Compound; Symmetry; Theory; Absorptive part of the interband relative permittivity at 1.5 eV
La4Fe3Pd; Pmm2, no. 25; ML-r²SCAN; 28
MgNi6Cu2; P-3m1, no. 164; ML-r²SCAN; 25
Y4MnAlFeIr; Cmcm, no. 63; ML-r²SCAN; 22
Bi3Sb2S2; C2/m, no. 12; ML-r2SCAN+rVV10; 15
LaCu2S; R-3m; ML-r²SCAN; 12
CuNbP; Cmcm; ML-r2SCAN+rVV10; 21
Te3AuZn; Pmmn, no. 59; ML-r²SCAN; 12
La3Cu5Rh6; Immm; ML-r²SCAN; 33